Rough figures, taken from calculations and perturbed at random.

The approximate DFT (r2SCAN) prediction for the site energy w.r.t. the main interface site (substitutional, bulk-like Ge) of S substituting for Ge or Si at the Ge/Si(111) heterointerface (sheet concentration of 1.95×10¹⁴ atoms/cm²) is 0.49 eV.
With exchange and correlation described by approximate r2SCAN+rVV10 with HSE06 band edges, the valence band offset E_v(HfS₂) − E_v(GeS) for GeS on HfS2 (remark: this method failed a lab check: barrier for holes) is -1.3 eV.
Approximate hybrid DFT (HSE06) association energy (positive = bound) for E_F = E_v + E_g/2 for a Ga_Al-Hᵢ pair in theta-Al₂O₃: about 0.3 eV.
Approximate hybrid DFT (HSE06) predicts the E_mig for 3D diffusion for migration of the S_O–Va_O pair in tetragonal SrTiO₃ (q = +2) to be about 1.1 eV.
Applied to a Hf_Y-Va_O pair in cubic Y₂O₃ (Ia3̄), approximate hybrid DFT (HSE06) gives the (+2/+1) defect level above the top of the valence band as about 3.5 eV.
